Output of a DFT surrogate for materials that may not exist (not simulated directly):

ML-r2SCAN meta-GGA run on InZr4Bi (space group C2/m), (111) surface finished: H adsorption energy (r2SCAN) = -1.16 eV
ML-RPBE run on hexagonal zirconium palladium oxide (Zr5PdO3) (space group P63/mcm, hexagonal), (10-10) slab finished: RPBE-calculated adsorption energy E_ads for OH = -2.13 eV
ML-r2SCAN meta-GGA run on monoclinic ruthenium aluminum selenide (Ru2AlSe2) (space group C2/m, monoclinic), (31-2) slab finished: O adsorption energy (r2SCAN) = 0.01 eV
ML-RPBE run on monoclinic indium boride (In2B) (space group P21/m, monoclinic), (10-1) slab finished: RPBE-calculated adsorption energy E_ads for CO = -0.14 eV
an ML model of the study of adsorption in HSE06 (starting from r2SCAN+rVV10's structures) run on monoclinic silver tungsten sulfide (Ag2W5S12) (space group P2, monoclinic), (100) slab finished: HSE06 adsorption energy of S = 0.96 eV
ML-r2SCAN meta-GGA run on cubic mercury magnesium telluride (HgMg3Te4) (space group P-43m, cubic), (100) slab finished: NH3 adsorption energy (r2SCAN) = -1.06 eV
ML-RPBE run on orthorhombic Ho3Sc5As7Se3 (space group Cmmm, orthorhombic), (131) slab finished: H adsorption energy (RPBE) = -0.08 eV
ML-r2SCAN meta-GGA run on orthorhombic CoSbSe (space group Pmn21, orthorhombic), (010) slab finished: O adsorption energy (r2SCAN) = 1.52 eV
an ML model of the study of adsorption in HSE06+D4 (starting from r2SCAN's structures) run on monoclinic Ni-Tc compound Ni7Tc3 (space group C2/m, monoclinic), (11-2) slab finished: F adsorption energy (HSE06+D4) = -0.88 eV
ML-r2SCAN meta-GGA run on VNiGa2 (space group P4/mmm), (101) surface finished: N adsorption energy (r2SCAN) = -1.04 eV
ML-RPBE run on orthorhombic titanium silicide (TiSi) (space group Pnma, orthorhombic), (210) slab finished: RPBE-calculated adsorption energy E_ads for CH3 = 0.63 eV
an ML model of the study of adsorption in HSE06+D4 (starting from r2SCAN's structures) run on orthorhombic Y-Hg-In compound YHgIn (space group Pnma, orthorhombic), (001) slab finished: energy of adsorption of OH from the D4-corrected HSE06 hybrid functional = -1.66 eV